{"formula": "Zn3(BO3)2", "sg": "P-1", "xc": "ML-r2SCAN+rVV10", "ΔHf [eV/atom]": -2.1}
{"formula": "C2/c BiVO4(010) on Pnma Bi2S3(100)", "xc": "ML-r2SCAN+rVV10 with HSE06 band edges", "VBO (BiVO4 relative to Bi2S3) [eV]": -1.4}
{"formula": "amorphous Zr60Ga40 oxynitride with 71% N", "xc": "ML-r²SCAN", "remark": "a learned potential made the glass", "DC dielectric constant": 24}
{"formula": "a-NbO2.075N0.283", "xc": "ML-r2SCAN+rVV10", "remark": "a learned potential made the glass", "mass density (ρ) [g/cm3]": 4.4}
{"formula": "a-Ga43Sb45Se12 (at.%)", "xc": "ML-r2SCAN+D3", "remark": "a learned potential made the glass", "estimated bandgap without tail states [eV]": 1.3}
{"formula": "Zn0.5625Mg0.4375Se0.0625Te0.9375/Zn0.3125Mg0.6875Te heterojunction on GaSb(001)", "xc": "ML-HSE06 + SOC", "remark": "this method failed a lab check", "VBO (Zn0.5625Mg0.4375Se0.0625Te0.9375 relative to Zn0.3125Mg0.6875Te) [eV]": 0.1}
{"formula": "In4N5", "sg": "P21", "xc": "ML-r²SCAN", "ΔHf [eV/atom]": 0.1}
{"formula": "As4Pd6Y", "sg": "No. 187", "xc": "ML-r²SCAN", "incompressibility [GPa]": 143}
{"formula": "ordered CaLaMg1.5Zn1.5Ge4Ir", "sg": "No. 25", "xc": "ML-r²SCAN", "ΔHf [eV/atom]": -0.6}
{"formula": "CaAs2", "sg": "Pna21", "xc": "ML-r²SCAN", "shear elastic modulus [GPa]": 17}
{"formula": "Ga5Sb3O12", "sg": "Ia-3d", "case": "(110) surface", "xc": "ML-r²SCAN", "surface energy γ [J/m²]": 0.8}
{"formula": "AgLi2PSe4", "sg": "No. 9", "xc": "ML-r²SCAN", "isotope-pure κph at T = 300 K, averaged over directions (BTE, r2SCAN) [W m⁻¹ K⁻¹]": 0.7}
{"formula": "bcc V(100)/kesterite Cu2ZnGeTe4(001) stack", "xc": "ML-r2SCAN+rVV10", "remark": "this method failed a lab check", "interface separation energy [J/m²]": 3.1}
{"formula": "As4Sr11Te5", "sg": "No. 9", "case": "neutral vacant Te site, Te-rich regime", "xc": "ML-r2SCAN+rVV10", "formation energy E_f [eV]": 4.6}
{"formula": "amorphous SiO2/HfO2 with an oxide layer of 50% Be and 50% Ce", "xc": "ML-r²SCAN", "remark": "a learned potential made the glass; this method failed a lab check; the HfO2 is largely crystalline", "ΔVT [V]": -0.32}
{"formula": "a-(La2O3)0.462(Ta2O5)0.218(SiO2)0.319", "xc": "ML-r²SCAN", "remark": "a learned potential made the glass", "per-atom formation energy [eV/atom]": -3.4}